Rough figures, taken from calculations and perturbed at random

| formula | space group | case | functional | remark | result |
|---|---|---|---|---|---|
| gallium antimonide (GaSb) | - | vacancy-assisted diffusion of substitutional Sn on Ga sites, charge state -2 | approximate HSE06 | - | migration barrier (in all three dimensions) 1.79 eV |
| Sc2O3 | Ia-3 | La migration by the vacancy mechanism, bixbyite, on Sc's site, paired with a vacancy of Sc, charge -3 | approximate r2SCAN | - | migration barrier (in all three dimensions) 2.79 eV |
| HfSiO4 | I41/amd | Ti migration by the interstitial mechanism, zircon-type, charge +2, unpaired electrons: 2 | approximate r2SCAN | - | migration barrier (along [0 0 1]) 0.58 eV |
| bcc tantalum metal | Im-3m, #229 | vacancy-assisted diffusion of substitutional Nb on Ta sites | approximate r2SCAN | - | migration barrier (in all three dimensions) 0.99 eV |
| Si | Fd-3m | Fe migration by the interstitial mechanism, diamond-cubic, charge 0, unpaired electrons: 2 | approximate r2SCAN | - | migration barrier (in all three dimensions) 1.04 eV |
| corundum aluminum oxide | R-3c, #167 | Sn_i diffusion, charge state +4 | approximate r2SCAN | 1 of the search's elastic bands or relaxations gave no result, which could hide a lower path; In r2SCAN a form with the displaced host atom further from the guest, or the host further rearranged, lies up to 0.4 eV below the lowest compact form | migration barrier (in all three dimensions) 3.66 eV |
| Y2O3 | Ia-3 | Ga migration by the interstitial mechanism, bixbyite, charge +3 | approximate HSE06 | - | migration barrier (in all three dimensions) 1.31 eV |
| zinc(II) selenide (ZnSe) | - | Al_i diffusion, charge state +3 | approximate r2SCAN | In r2SCAN a form with the displaced host atom further from the guest, or the host further rearranged, lies up to 0.2 eV below the lowest compact form | migration barrier (in all three dimensions) 1.59 eV |
| WC-type tantalum mononitride | P-6m2, #187 | vacancy-assisted diffusion of substitutional As on N sites | approximate r2SCAN | - | migration barrier (within the (0 0 1) plane) 5.43 eV |
| 4H-silicon carbide | P6_3mc, #186 | N_i diffusion, charge state 0, unpaired electrons: 1 | approximate HSE06 | - | migration barrier (within the (0 0 1) plane) 2.29 eV |
| hcp cobalt | P6_3/mmc, #194 | vacancy-assisted diffusion of substitutional Mo on Co sites | approximate r2SCAN | - | migration barrier (in all three dimensions) 0.44 eV |
| hexagonal boron nitride | P6_3/mmc, #194 | Mn_i diffusion, charge state +2, unpaired electrons: 5 | approximate r2SCAN | - | migration barrier (within the (0 0 1) plane) 0.43 eV |
| rock salt tantalum monocarbide | Fm-3m, #225 | vacancy-assisted diffusion of substitutional Mo on Ta sites | approximate r2SCAN | The lowest form has the vacancy as far from the guest as the definition allows, so they may repel, and be kept together only by the definition | migration barrier (in all three dimensions) 4.86 eV |
| monoclinic hafnia | P2_1/c, #14 | Ar_i diffusion, charge state 0 | approximate r2SCAN | - | migration barrier (within the (1 0 0) plane) 2.88 eV |
| fluorite-type calcium fluoride | Fm-3m, #225 | Mo_i diffusion, charge state +2 | approximate r2SCAN | r2SCAN's barrier changed by -0.50 eV from the smaller supercell to the larger, so it may not be converged in the cell's size; The program warned of excitonic_instability at the lowest form or on the highest hop, so an electronic state may not be the lowest; At the highest saddle the closed shell isn't the lowest electronic state; If the spin changes on the way, to 2 unpaired electrons, the barrier in r2SCAN in the smaller cell could be as low as 3.77 eV; If the spin changes on the way, to 4 unpaired electrons, the barrier in r2SCAN could be as low as 2.74 eV; If the spin changes on the way, to 4 unpaired electrons, the barrier in HSE06 could be as low as 2.74 eV | migration barrier (in all three dimensions) 4.35 eV |
| BAs | F-43m | Y migration by the vacancy mechanism, zinc-blende, on B's site, paired with a vacancy of B, charge -3 | approximate r2SCAN | In r2SCAN the search met a form with two or more host atoms on other elements' sites, 1.8 eV under the path's top | migration barrier (in all three dimensions) 3.2 eV |